Calculated results with some random noise added

Task: estimate the approximate HSE06 result for the Mg-on-Hf substitution as a nearest neighbour of In on the Hf sublattice in monoclinic HfO2 (P21/c) (remark: the host may rearrange around In_Hf–Mg_Hf(0)).
Answer: neutral complex dissociation energy 0.97 eV

Q: What does approximate HSE06 give for the N-on-O substitution adjacent to the F_O substitutional defect in m-ZrO2?
A: The binding energy (positive if they attract) (F_O(0) + N_O(-1) → F_O–N_O(-1)) is -0.38 eV.

Task: estimate the approximate r2SCAN result for carbon migration by the interstitial mechanism in SnO2 (P42/mnm) (rutile, charge +4).
Answer: energy barrier for diffusion (excluding formation) (along [0 0 1]) 0.83 eV

Task: estimate the approximate HSE06 result for interstitial Ge atoms with charge +2 in WSe2 (bulk 2H) (remark: r2SCAN's barrier changed by -0.14 eV from the smaller supercell to the larger, so it may not be converged in the cell's size).
Answer: diffusion barrier (within the (0 0 1) plane) 1.37 eV

Q: What does approximate HSE06 give for a nearest-neighbor pair of an oxygen atom at an interstitial site and arsenic in place of one germanium atom in germanium?
A: The binding energy (positive if they attract) (between neutral defects) is 0.14 eV.

Task: estimate the approximate HSE06 result for the Zn_Si-Fe_i pair in c-Si.
Answer: charge-neutral pair binding energy 2.06 eV

Q: What does approximate HSE06 give for the first-neighbour pair formed by an extra K atom between lattice sites and Zr occupying one Si site in quartz (SiO2) (P3221) (remark: the host may rearrange around Zr_Si–K_i(-1); Zr_Si–K_i(-1) may not be converged)?
A: The transition level below conduction band (+1/-1) is 1.07 eV.

Task: estimate the approximate HSE06 result for Mg on Si's site next to interstitial H in beta-Si3N4 (P63/m).
Answer: energy gain upon Mg_Si(-1) + H_i(+1) → Mg_Si–H_i(0) 0.83 eV

Q: What does approximate HSE06 give for a nearest-neighbor pair of substitutional Zn on the Ga sublattice and a Ca atom occupying a Ga site in β-Ga2O3 (remark: the host may rearrange around Ca_Ga–Zn_Ga(+1))?
A: The energy lowering upon pairing, Ca_Ga(0) + Zn_Ga(+1) → Ca_Ga–Zn_Ga(+1) is 0.34 eV.

Q: What does approximate HSE06 give for Si on Ga's site next to Zn on Ga's site in wurtzite GaN?
A: The neutral complex dissociation energy is 3.07 eV.

Q: What does approximate HSE06 give for an extra H atom between lattice sites with the H_i defect as its nearest neighbour in rutile (TiO2) (remark: sensitive to the host's soft mode)?
A: The transition level above valence band (+2/0) is 3.45 eV.

Q: What does approximate HSE06 give for Sc at a site normally held by Mg with Sc on the Mg sublattice as its nearest neighbour in periclase (MgO)?
A: The binding energy at E_F = mid-gap is -0.16 eV.

Q: What does approximate HSE06 give for Al on the Si sublattice as a nearest neighbour of an interstitial H atom in 4H-SiC (P63mc)?
A: The binding energy of the pair in charge state 0 is 1.46 eV.

Q: What does approximate r2SCAN give for N migration by the vacancy mechanism in Al2O3 (R-3c) (corundum, on O's site, paired with a vacancy of O, charge +1)?
A: The migration barrier (in all three dimensions) is 3.14 eV.

Q: What does approximate HSE06 give for a Ti atom occupying an Al site beside Si at an Al site in wurtzite AlN (P63mc)?
A: The ε(+2/+1) referenced to the valence band edge is 2.77 eV.

Task: estimate the approximate HSE06 result for N on S's site next to a vacancy of Mo in molybdenite (MoS2) (P63/mmc) (remark: the host may rearrange around N_S–v_Mo(-2); N_S–v_Mo can rearrange into a lower defect).
Answer: binding energy of the -2 complex 0.42 eV